Rough figures, taken from calculations and perturbed at random.

The binding energy (positive if they attract) (F_O(+1) + v_O(+2) → F_O–v_O(+3)) obtained with approximate PBE0 for a complex of the O vacancy and a F substitutional on O (V_O–F_O) in wurtzite zinc oxide is -0.99 eV.
The approximate DFT-HSE06 functional places the binding energy (positive if they attract) (Fermi level at the valence band's top) for a complex of a F substitutional on O and a F substitutional on O (F_O–F_O) in wurtzite zinc oxide at about -0.69 eV.
Note on a complex of a Si substitutional on Al and a Be substitutional on Al (Si_Al–Be_Al) in zinc blende aluminum arsenide: binding energy (positive if they attract) (Be_Al(-1) + Si_Al(+1) → Be_Al–Si_Al(0)) with approximate DFT-r2SCAN is about -0.02 eV.
We report the approximate DFT-HSE06 binding energy (positive if they attract) (C_N(+1) + Si_Al(+1) → C_N–Si_Al(+2)) for C on N's site next to Si on Al's site in wurtzite AlN (P63mc) as 0.14 eV.
Result for N on O's site next to a vacancy of Sc in cubic Sc2O3 (Ia-3), approximate DFT-HSE06 level, binding energy (positive if they attract) (Fermi level at the conduction band's bottom): about -1.53 eV.
For a system consisting of a complex of a Si substitutional on Ga and antisite As on the Ga sublattice (Si_Ga–As_Ga) in zinc blende gallium arsenide (F-43m), the approximate DFT-r2SCAN binding energy (positive if they attract) (As_Ga(0) + Si_Ga(+1) → As_Ga–Si_Ga(+1)) is about -0.1 eV.
Evaluating the binding energy (positive if they attract) (Ga_Si(-1) + S_O(+1) → Ga_Si–S_O(0)) for Ga on Si's site next to S on O's site in α-quartz SiO2 (P3221) with approximate PBE0 gives 2.1 eV.
For the binding energy (positive if they attract) (Fermi level at mid-gap) of Ag on Cd's site next to Cl on Te's site in zinc-blende CdTe (F-43m), approximate DFT-HSE06 yields about 0.87 eV.
Applied to a complex of a substitutional Sb impurity and a substitutional Sb impurity (Sb_Ge–Sb_Ge) in diamond-cubic germanium (Fd-3m), approximate DFT-HSE06 gives the binding energy (positive if they attract) (Fermi level at mid-gap) as -0.57 eV.
The predicted binding energy (positive if they attract) (Al_Si(0) + Al_Si(0) → Al_Si–Al_Si(0)) for Al on Si's site next to Al on Si's site in HfSiO4 (I41/amd), using approximate DFT-r2SCAN, is -0.04 eV.
The value we adopt for the approximate DFT-HSE06 binding energy (positive if they attract) (Zn_Cu(0) + H_i(-1) → Zn_Cu–H_i(-1)) of Zn on Cu's site next to interstitial H in Cu2O (Pn-3m) (remark: the host may rearrange around H_i(-1)) is about 0.66 eV.
The binding energy (positive if they attract) (Sc_Hf(-1) + Ta_Hf(-3) → Sc_Hf–Ta_Hf(-4)) for Sc on Hf's site next to Ta on Hf's site in HfO2 (Pca21) (remark: some electrons of Sc_Hf–Ta_Hf(-4) may be the host's own; some electrons of Ta_Hf(-3) may be the host's own), according to approximate DFT-HSE06, is about -0.25 eV.
